Q: What does ML-r2SCAN+rVV10 with HSE06 band edges give for monolayer α-In2Se3 (octahedral In down) on PtTe (remark: this method failed a lab check)?
A: The Schottky barrier to the conduction band is -0.22 eV.

Q: What does ML-r2SCAN+rVV10 with HSE06 band edges give for monolayer PtS2 in contact with VTe2 (remark: this method failed a lab check)?
A: The Schottky barrier to the conduction band is 0.74 eV.